Calculated results with some random noise added

monoclinic ZrO2 (P21/c), substitutional C on the O sublattice next to substitutional La on the Zr sublattice | approximate HSE06 | (+3/0) level measured from the valence band maximum 3.39 eV
C-type Y2O3, nearest-neighbor pair of interstitial oxygen and a Zr_Y substitution | approximate HSE06 | thermodynamic charge transition level (+1/-1) from the valence band 2.05 eV
β-Si3N4 (P63/m), Zr on Si's site | approximate HSE06 (remark: some electrons of Zr_Si(-2) may be the host's own) | ε(-1/-2) referenced to the valence band edge 5.26 eV
silicon, Pt on Si's site next to interstitial C | approximate HSE06 (remark: Pt_Si–C_i can rearrange into a lower defect; at or just beyond a band edge in HSE06) | thermodynamic charge transition level (-1/-2) from the valence band 0.85 eV
HfO2 (Pca21), C atom occupying an O site paired with N in place of one O atom | approximate HSE06 | location of ε(+1/0) above the valence band edge 3.13 eV
beta-Ga2O3 (C2/m), C_O-Ga_i pair | approximate HSE06 | +3/+1 level, VBM-referenced 1.38 eV
alpha-quartz SiO2 (P3221), C_Si-V_O pair | approximate HSE06 | transition level above valence band (-1/-2) 7.58 eV
rutile GeO2, Ge vacancy beside F on the O site | approximate HSE06 (remark: F_O–v_Ge(+2) can rearrange into a lower defect; the host may rearrange around F_O–v_Ge(+2); a lower state of F_O–v_Ge(+2) may be missing; F_O–v_Ge(+1) can rearrange into a lower defect; the host may rearrange around F_O–v_Ge(+1); F_O–v_Ge can rearrange into a lower defect) | thermodynamic charge transition level (+2/+1) from the valence band 0.38 eV
wurtzite GaN (P63mc), In_Ga-Li_Ga pair | approximate HSE06 | 0/-1 ionization level above the VBM 0.6 eV
cubic diamond (C), interstitial C atom as a nearest neighbour of Sn at a site normally held by C | approximate HSE06 (remark: Sn_C–C_i(+2) may not be converged; Sn_C–C_i(+1) may not be converged; at or just beyond a band edge in HSE06) | +2/+1 level relative to the VBM -0.31 eV
4H-SiC (P63mc), Mg substituting for Si next to a single Mg atom replacing Si | approximate HSE06 (remark: Mg_Si–Mg_Si(-4) may not be converged; Mg_Si–Mg_Si can rearrange into a lower defect) | energy of the -3/-4 transition above the valence band top 2.52 eV
germanium, complex of As replacing a Ge atom and C at a Ge site | approximate HSE06 | E(0/-1) − E_VBM 0.69 eV
wurtzite AlN, Ti occupying one Al site as a nearest neighbour of an extra H atom between lattice sites | approximate HSE06 | transition level above valence band (-1/-2) 5.24 eV
bixbyite In2O3, N on O's site | approximate HSE06 | transition level for +3/+2 relative to the VBM 0.91 eV
zinc-blende ZnTe, single P atom replacing Te paired with the Zn vacancy at nearest-neighbour distance | approximate HSE06 (remark: P_Te–v_Zn can rearrange into a lower defect) | (-1/-2) level measured from the valence band maximum 0.92 eV
theta-Al2O3, 1NN complex of the H_i defect with Hf substituting for Al | approximate HSE06 | thermodynamic -1/-2 level above the valence band 6.85 eV
cubic Sc2O3 (Ia-3), N at an O site paired with a missing O atom | approximate HSE06 | transition level above valence band (+1/0) 3.66 eV